A fitted model's guesses for materials that may not exist (not calculations).

ML-r2SCAN+rVV10 with HSE06 band edges run on double perovskite Ca₃WO₆(010) with a cubic SrHg(110) overlayer (remark: this method failed a lab check) finished: electron barrier = 0.40 eV
ML-r2SCAN+rVV10 with HSE06 band edges run on cubic Rb₃AuO(110) with a cubic VN(100) overlayer (remark: this method failed a lab check) finished: electron barrier = 0.69 eV